ML-DFT (r2SCAN) predicts that the lanthanum rhodium copper germanide La2Rh3CuGe4 [P-4m2, #115] has a sunlight absorbed by an opaque piece of 39.7 %.
ML-DFT (r2SCAN) predicts that the Ba-Pt-Zn-Sn compound BaPtZnSn2 [P4/mmm, #123] has a sunlight absorbed by an opaque piece of 43.8 %.
ML-r2SCAN+rVV10 predicts that Ti3Nb9Co2Se28 [Im-3m] has a sunlight absorbed by an opaque piece of 61.0 %.
ML-DFT (r2SCAN) gives La8NiSn4P4Pd7 [C2/m, #12] a sunlight absorbed by an opaque piece of 53.0 %.
ML-DFT (r2SCAN) gives the strontium magnesium rhodium boride SrMg2Rh2B [P4/mmm, #123] a sunlight absorbed by an opaque piece of 50.8 %.
ML-DFT (r2SCAN) predicts that Mo6COCl2 [R3] has a sunlight absorbed by an opaque piece of 46.4 %.
ML-r2SCAN+rVV10 predicts that AcY7CrSb2S2 [Pm, #6] has a sunlight absorbed by an opaque piece of 54.6 %.
ML-DFT (r2SCAN) gives the Mg-Pt-Au compound MgPt6Au5 [Immm, #71] a sunlight absorbed by an opaque piece of 31.6 %.
ML-DFT (r2SCAN) gives B5TaCo4 [P4/mmm, #123] a sunlight absorbed by an opaque piece of 42.2 %.
ML-DFT (r2SCAN) gives CuAg3 [Cmcm] a sunlight absorbed by an opaque piece of 11.4 %.
ML-DFT (r2SCAN) gives Fe14CoIr [Cmmm] a sunlight absorbed by an opaque piece of 38.2 %.
ML-DFT (r2SCAN) gives the Ba-Mg-Tl compound Ba3MgTl [Pmc2_1, #26] a sunlight absorbed by an opaque piece of 45.2 %.
ML-DFT (r2SCAN) gives the Ca-Mg-Sn compound CaMg2Sn2 [I4/mmm, #139] a sunlight absorbed by an opaque piece of 49.5 %.
ML-r2SCAN+rVV10 gives the molybdenum technetium germanide Mo2Tc5Ge2 [Cmcm, #63] a sunlight absorbed by an opaque piece of 37.4 %.
ML-DFT (r2SCAN) predicts that the Y-Zn-Rh-Au compound YZn6Rh5Au9 [Pm, #6] has a sunlight absorbed by an opaque piece of 38.0 %.
ML-DFT (r2SCAN) predicts that the In-Al compound In3Al8 [C2/m, #12] has a sunlight absorbed by an opaque piece of 9.3 %.